Estimates for ideal, clean interfaces

{"formula": "film of LiZnN(110) (F-43m) on TiS3(10-1) (P21/m)", "xc": "ML-r2SCAN+rVV10", "work of separation W_sep [J/m²]": 1.43}
{"formula": "film of CoGa(110) (Pm-3m) on PdCoO2(01-12) (R-3m)", "xc": "ML-r2SCAN+rVV10", "work of separation W_sep [J/m²]": 2.31}
{"formula": "R-3m RbLuO2(10-14) on F-43m AlP(111)A", "xc": "ML-r2SCAN+rVV10", "work of separation W_sep [J/m²]": 1.18}
{"formula": "film of MnIr(101) (P4/mmm) on SnSe(100) (Pnma)", "xc": "ML-r2SCAN+rVV10", "remark": "this method failed a lab check: work of separation", "work of separation W_sep [J/m²]": 1.58}
{"formula": "film of V2GaC(10-10) (P63/mmc) on PbS(110) (Fm-3m)", "xc": "ML-r2SCAN+rVV10", "remark": "this method failed a lab check: work of separation", "work of separation W_sep [J/m²]": 1.14}
{"formula": "film of ZnS(110) (F-43m) on Ca3Ti2O7(100) (Cmc21)", "xc": "ML-r2SCAN+rVV10", "work of separation W_sep [J/m²]": 0.74}
{"formula": "Im-3m W(100) on I4/mcm Nb5Si3(100)", "xc": "ML-r2SCAN+rVV10", "work of separation W_sep [J/m²]": 5.03}
{"formula": "film of Mo(100) (Im-3m) on IrO2(100) (P42/mnm)", "xc": "ML-r2SCAN+rVV10", "work of separation W_sep [J/m²]": 4.85}